{"formula": "junction between KTa0.25Sb0.75O3 and KTaO3 on Y0.5Bi0.5GaO3(001)", "xc": "an ML model of a dielectric-dependent hybrid with spin–orbit coupling", "remark": "this method failed a lab check", "hole barrier from KTa0.25Sb0.75O3 into KTaO3 [eV]": -0.41}
{"formula": "junction between β-Al0.25In0.5Ga1.25O3 and β-Al0.75In0.25GaO3 on β-Al0.75In0.5Ga0.75O3(010)", "xc": "an ML model of a dielectric-dependent hybrid with spin–orbit coupling", "remark": "this method failed a lab check", "hole barrier from β-Al0.25In0.5Ga1.25O3 into β-Al0.75In0.25GaO3 [eV]": 0.08}
{"formula": "junction between Ba0.5Ca0.5Sn0.5Ti0.5O3 and Sr0.5Pb0.5ZrO3 on K0.5Ag0.5Ta0.25Nb0.75O3(001)", "xc": "an ML model of a dielectric-dependent hybrid with spin–orbit coupling", "remark": "this method failed a lab check", "hole barrier from Ba0.5Ca0.5Sn0.5Ti0.5O3 into Sr0.5Pb0.5ZrO3 [eV]": -1.37}
{"formula": "Ba0.5Pb0.5Hf0.25Sn0.75O3/SrZrO3 on KNbO3(001)", "xc": "an ML model of a dielectric-dependent hybrid with spin–orbit coupling", "remark": "this method failed a lab check", "hole barrier from Ba0.5Pb0.5Hf0.25Sn0.75O3 into SrZrO3 [eV]": 0.64}
{"formula": "junction between BiGaO3 and LaAl0.5In0.5O3 on NaTa0.25Nb0.75O3(001)", "xc": "an ML model of a dielectric-dependent hybrid with spin–orbit coupling", "remark": "this method failed a lab check", "hole barrier from BiGaO3 into LaAl0.5In0.5O3 [eV]": 1.11}
{"formula": "junction between β-(In0.125Ga0.875)2O3 and β-(Al0.75Ga0.25)2O3 on β-AlIn0.25Ga0.75O3(001)", "xc": "an ML model of a dielectric-dependent hybrid with spin–orbit coupling", "remark": "this method failed a lab check", "hole barrier from β-In0.25Ga1.75O3 into β-Al1.5Ga0.5O3 [eV]": 0.31}
{"formula": "junction between LaGaO3 and Ba0.5Sr0.5TiO3 on Y0.5Bi0.5ScO3(001)", "xc": "an ML model of a dielectric-dependent hybrid with spin–orbit coupling", "remark": "this method failed a lab check", "hole barrier from LaGaO3 into Ba0.5Sr0.5TiO3 [eV]": -0.31}
{"formula": "junction between β-Ga2O3 and β-(Al0.125Ga0.875)2O3 on β-AlIn0.5Ga0.5O3(001)", "xc": "an ML model of a dielectric-dependent hybrid with spin–orbit coupling", "remark": "this method failed a lab check", "hole barrier from β-Ga2O3 into β-Al0.25Ga1.75O3 [eV]": -0.01}
{"formula": "junction between KTa0.5Nb0.5O3 and CaZr0.75Ti0.25O3 on PbHf0.5Ge0.5O3(001)", "xc": "an ML model of a dielectric-dependent hybrid with spin–orbit coupling", "remark": "this method failed a lab check", "hole barrier from KTa0.5Nb0.5O3 into CaZr0.75Ti0.25O3 [eV]": 0.36}
{"formula": "junction between β-(Al0.375Ga0.625)2O3 and β-Al1.5In0.25Ga0.25O3 on β-AlGaO3(001)", "xc": "an ML model of a dielectric-dependent hybrid with spin–orbit coupling", "remark": "this method failed a lab check", "hole barrier from β-Al0.75Ga1.25O3 into β-Al1.5In0.25Ga0.25O3 [eV]": 0.18}
{"formula": "junction between Ca0.5Pb0.5SnO3 and BaTiO3 on SrTiO3(001)", "xc": "an ML model of a dielectric-dependent hybrid with spin–orbit coupling", "remark": "this method failed a lab check", "hole barrier from Ca0.5Pb0.5SnO3 into BaTiO3 [eV]": 0.58}
{"formula": "junction between β-(Al0.75In0.25)2O3 and β-Al0.75In0.25GaO3 on β-Sc0.25Ga1.75O3(−201)", "xc": "an ML model of a dielectric-dependent hybrid with spin–orbit coupling", "remark": "this method failed a lab check", "hole barrier from β-Al1.5In0.5O3 into β-Al0.75In0.25GaO3 [eV]": -0.10}
{"formula": "junction between β-(Al0.75In0.25)2O3 and β-Al1.25In0.25Ga0.5O3 on β-Al0.5Ga1.5O3(001)", "xc": "an ML model of a dielectric-dependent hybrid with spin–orbit coupling", "remark": "this method failed a lab check", "hole barrier from β-Al1.5In0.5O3 into β-Al1.25In0.25Ga0.5O3 [eV]": 0.00}
{"formula": "junction between β-AlGaO3 and β-Al0.75In0.25GaO3 on β-In0.25Ga1.75O3(001)", "xc": "an ML model of a dielectric-dependent hybrid with spin–orbit coupling", "remark": "this method failed a lab check", "hole barrier from β-AlGaO3 into β-Al0.75In0.25GaO3 [eV]": -0.04}
{"formula": "junction between SrHfO3 and SrHf0.5Ti0.5O3 on LSAT(001)", "xc": "an ML model of a dielectric-dependent hybrid with spin–orbit coupling", "remark": "this method failed a lab check", "hole barrier from SrHfO3 into SrHf0.5Ti0.5O3 [eV]": -0.14}
{"formula": "junction between β-(Al0.625Ga0.375)2O3 and β-(Al0.25Ga0.75)2O3 on β-Ga2O3(−201)", "xc": "an ML model of a dielectric-dependent hybrid with spin–orbit coupling", "remark": "this method failed a lab check", "hole barrier from β-Al1.25Ga0.75O3 into β-Al0.5Ga1.5O3 [eV]": -0.24}
{"formula": "junction between Ca0.5Pb0.5TiO3 and KTaO3 on NdScO3(001)", "xc": "an ML model of a dielectric-dependent hybrid with spin–orbit coupling", "remark": "this method failed a lab check", "hole barrier from Ca0.5Pb0.5TiO3 into KTaO3 [eV]": 1.22}
{"formula": "K0.5Ag0.5NbO3/PbHf0.25Ge0.75O3 on LaAl0.75Y0.25O3(001)", "xc": "an ML model of a dielectric-dependent hybrid with spin–orbit coupling", "remark": "this method failed a lab check", "hole barrier from K0.5Ag0.5NbO3 into PbHf0.25Ge0.75O3 [eV]": -0.23}
{"formula": "junction between Ba0.5Sr0.5ZrO3 and PbTiO3 on SrHfO3(001)", "xc": "an ML model of a dielectric-dependent hybrid with spin–orbit coupling", "remark": "this method failed a lab check", "hole barrier from Ba0.5Sr0.5ZrO3 into PbTiO3 [eV]": -1.51}
{"formula": "junction between K0.5Na0.5NbO3 and Ba0.5Sr0.5Hf0.25Ti0.75O3 on YLuO3(001)", "xc": "an ML model of a dielectric-dependent hybrid with spin–orbit coupling", "remark": "this method failed a lab check", "hole barrier from K0.5Na0.5NbO3 into Ba0.5Sr0.5Hf0.25Ti0.75O3 [eV]": 0.07}
{"formula": "β-Al1.25In0.5Ga0.25O3/β-Al0.5Ga1.5O3 on β-Al1.5In0.25Ga0.25O3(010)", "xc": "an ML model of a dielectric-dependent hybrid with spin–orbit coupling", "remark": "this method failed a lab check", "hole barrier from β-Al1.25In0.5Ga0.25O3 into β-Al0.5Ga1.5O3 [eV]": -0.17}
{"formula": "junction between β-(Al0.625Ga0.375)2O3 and β-(Al0.25Ga0.75)2O3 on β-Ga2O3(001)", "xc": "an ML model of a dielectric-dependent hybrid with spin–orbit coupling", "remark": "this method failed a lab check", "hole barrier from β-Al1.25Ga0.75O3 into β-Al0.5Ga1.5O3 [eV]": -0.20}
{"formula": "junction between PbHfO3 and SrHf0.75Sn0.25O3 on SrZr0.5Ti0.5O3(001)", "xc": "an ML model of a dielectric-dependent hybrid with spin–orbit coupling", "remark": "this method failed a lab check", "hole barrier from PbHfO3 into SrHf0.75Sn0.25O3 [eV]": 1.40}
{"formula": "junction between SrHfO3 and KTaO3 on BaSnO3(001)", "xc": "an ML model of a dielectric-dependent hybrid with spin–orbit coupling", "remark": "this method failed a lab check", "hole barrier from SrHfO3 into KTaO3 [eV]": -0.49}
{"formula": "SrHfO3/KNbO3 on SrTiO3(001)", "xc": "an ML model of a dielectric-dependent hybrid with spin–orbit coupling", "remark": "this method failed a lab check", "hole barrier from SrHfO3 into KNbO3 [eV]": -0.25}
{"formula": "junction between BaTiO3 and PbHfO3 on SrZr0.75Ti0.25O3(001)", "xc": "an ML model of a dielectric-dependent hybrid with spin–orbit coupling", "remark": "this method failed a lab check", "hole barrier from BaTiO3 into PbHfO3 [eV]": -0.48}
{"formula": "junction between LaGa0.25Y0.75O3 and KTaO3 on LaScO3(001)", "xc": "an ML model of a dielectric-dependent hybrid with spin–orbit coupling", "remark": "this method failed a lab check", "hole barrier from LaGa0.25Y0.75O3 into KTaO3 [eV]": -0.10}
{"formula": "junction between β-Al0.25In0.25Ga1.5O3 and β-(Al0.25Ga0.75)2O3 on β-Al0.5In0.25Ga1.25O3(−201)", "xc": "an ML model of a dielectric-dependent hybrid with spin–orbit coupling", "remark": "this method failed a lab check", "hole barrier from β-Al0.25In0.25Ga1.5O3 into β-Al0.5Ga1.5O3 [eV]": 0.11}
{"formula": "junction between Sr0.5Pb0.5TiO3 and LaLu0.5Bi0.5O3 on YInO3(001)", "xc": "an ML model of a dielectric-dependent hybrid with spin–orbit coupling", "remark": "this method failed a lab check", "hole barrier from Sr0.5Pb0.5TiO3 into LaLu0.5Bi0.5O3 [eV]": 0.10}
{"formula": "junction between β-Al0.5In0.5GaO3 and β-AlGaO3 on β-Ga2O3(001)", "xc": "an ML model of a dielectric-dependent hybrid with spin–orbit coupling", "remark": "this method failed a lab check", "hole barrier from β-Al0.5In0.5GaO3 into β-AlGaO3 [eV]": 0.34}
{"formula": "junction between β-Al1.25In0.25Ga0.5O3 and β-Al1.25In0.5Ga0.25O3 on β-AlGaO3(001)", "xc": "an ML model of a dielectric-dependent hybrid with spin–orbit coupling", "remark": "this method failed a lab check", "hole barrier from β-Al1.25In0.25Ga0.5O3 into β-Al1.25In0.5Ga0.25O3 [eV]": -0.17}
{"formula": "junction between LaAl0.25Sc0.75O3 and Sr0.5Pb0.5TiO3 on La0.5Bi0.5In0.5Lu0.5O3(001)", "xc": "an ML model of a dielectric-dependent hybrid with spin–orbit coupling", "remark": "this method failed a lab check", "hole barrier from LaAl0.25Sc0.75O3 into Sr0.5Pb0.5TiO3 [eV]": -0.81}